Estimated by a model fitted to DFT

| formula | functional | remark | interface separation energy [J m⁻²] |
|---|---|---|---|
| TiAlN2(110) (P4/mmm) [rock salt (100)] grown on CaSe(100) (Fm-3m) | ML-r2SCAN+rVV10 | this method failed a lab check: work of separation | 0.6 |
| YScO3(001) (Pnma) grown on Mg2Si(110) (Fm-3m) | ML-r2SCAN+rVV10 | - | 1.4 |